Learned estimates of DFT results for real and hypothetical materials.

YCu₂ScTe₂Se₂ (P2₁/m), hydrogen interstitial by an ML model of the study of a defect (r²SCAN, against HSE06's band edges) (remark: further charges may be stable) -> defect's formation energy in mid-gap, under the growth that favours it 1.63 eV